Machine-learning estimates for possibly hypothetical materials (not simulated directly):

According to ML-DFT (r2SCAN), BaInPd2O2 (Pmmn, #59) has a predicted VBM–CBM gap of 0.00 eV.
According to ML-DFT (r2SCAN), Sc4SiS2 (Cmmm, #65) has a predicted VBM–CBM gap of 0.00 eV.
At the ML-DFT (r2SCAN) level, ScCu2Zn5 (Immm, #71) shows a predicted VBM–CBM gap of 0.00 eV.
At the ML-r²SCAN+rVV10 level, SiC2N2O6F6 (P-3m1) shows a predicted VBM–CBM gap of 3.27 eV.
At the ML-r²SCAN+U level, Y8Co3CuNi4Mo20 (Cm, #8) shows a predicted VBM–CBM gap of 0.00 eV.
At the ML-r²SCAN+rVV10 level, Cs4Sr2BeCd2I12Cl2 (P-1, #2) shows a predicted VBM–CBM gap of 3.40 eV.
At the ML-DFT (r2SCAN) level, Al4SiO8 (P2_1, #4) shows a predicted VBM–CBM gap of 4.93 eV.
According to ML-DFT (r2SCAN), Na4MgOF4 (R3) has a predicted VBM–CBM gap of 3.35 eV.